(11-20) trigonal SrLaMg3AlInCu3 surface (space group P3m1) by an ML model of the study of adsorption in HSE06 (starting from r2SCAN's structures) => H adsorption energy (HSE06) -0.68 eV